Output of a DFT surrogate (not simulated directly).

[ML-HSE] U3K6Cs3Se16 (P3_112, No. 151): predicted band gap = 1.48 eV
[ML-r²SCAN] Co3LaSb2As4 (Pnma, No. 62): phonon-limited resistivity at 300 K = 57 μΩ cm
[ML-r²SCAN] Ni2InV2 (C2/c, No. 15): plasma frequency = 1.86 eV
[ML-r2SCAN+rVV10] PtK3Se3 (R-3, No. 148), at 300 kelvin: isotopically pure lattice thermal conductivity = 0.91 W/(m K)
[ML-HSE] Ca3Al2O6 (R-3c, No. 167), Ba on the O site (Ba_O) (remark: further charges may be stable): transition level above valence band (+1/0) = 4.44 eV
[ML-r²SCAN] LuSc3P12O24 (Cmc21): mean electron effective mass = 6.9 m_e
[ML-r2SCAN+rVV10] P6_3/mcm Hf5Ge3(0001)/P6_3/mmc boron nitride (0001) interface, fit 2 (remark: this method failed a lab check): work of separation = 0.64 J/m²
[ML-r2SCAN+rVV10] Zn2CdS3 (Cc, No. 9), (010) slab, from the bulk band edges: ionization energy = 6.27 eV
[ML-HSE] Sr3B2O6 (R-3c, No. 167), (0001) slab, from the bulk band edges: ionization energy = 5.82 eV
[ML-r2SCAN+rVV10] I4/mmm diplatinum silicide (101)/I4/mcm Hf2Ge(211) interface (remark: this method failed a lab check): work of separation = 3.35 J/m²
[ML-HSE06+SOC] Ge0.65625Si0.34375–AlP0.3125As0.6875 heterointerface (substrate: Si0.0625Ge0.9375(001)) (remark: this method failed a lab check): electron barrier from the first layer into the second = -0.07 eV
[ML-r²SCAN] Ca3Au/3C-SiC(110): interface energy = 1.57 J/m²
[ML-r²SCAN] Rh5Sn (Cm, No. 8): bulk modulus = 236 GPa
[ML-r2SCANh] Sc2CuO4 (C2/m, No. 12): electronic permittivity = 4.43
[ML-r2SCAN+rVV10 with HSE06 band edges] scandium trialuminide (111) coating on barium fluoride (111) (fluorite structure): electron barrier = 2.48 eV
[ML-r2SCAN+rVV10] NpUK2S4 (P2/m, No. 10): plasma frequency = 0.72 eV
[ML-r2SCAN+U+rVV10] PbCu7(SO4)8(OH)7·H2O (P1): bulk modulus = 51.2 GPa
[ML-r²SCAN] Zn3RhSr2Ge4 (P-4m2, No. 115): plasma frequency = 4.75 eV
[ML-r2SCAN, quasi-harmonic to first order] BeCoGaO4 (P4122): mean linear thermal expansion at 300 K by r2SCAN = 5.5 10⁻⁶/K
[ML-r2SCAN+rVV10] P63/mmc CuScO2(10-10) on I-42d CuGaSe2(103), fit 2 (remark: this method failed a lab check): work of separation = 0.76 J/m²
[ML-r2SCAN+rVV10] HfZn2O4 (C2/m, No. 12): mean electron effective mass = 0.38 m_e
[ML-r²SCAN] In2Hf (Cmmm, No. 65), paired Hf-on-In and In-on-Hf antisites, charge: 0: energy to exchange two nearby atoms = 1.44 eV
[ML-HSE06+SOC] Ga0.375Al0.625As–gallium arsenide heterointerface (substrate: Zn0.625Cd0.375Se(001)) (remark: this method failed a lab check): hole barrier from the first layer into the second = -0.37 eV
[ML-r2SCAN with HSE06 band edges] PdSn/AlGaN2(0001) (remark: this method failed a lab check): electron barrier = 1.73 eV